Machine-learning estimates, not calculations

{"compound": "4H-CSi", "system": "Al–Cu defect pair (Al(Si)–Cu(C))", "method": "ML-estimated HSE06", "remark": "shallow levels aren't counted", "transition level above valence band (0/-1) [eV]": 1.25}
{"compound": "monoclinic Ga2O3", "system": "Ag–K defect pair (Ag(Ga)–K(i))", "method": "ML-predicted HSE06", "remark": "shallow levels aren't counted", "transition level above valence band (+1/0) [eV]": 1.15}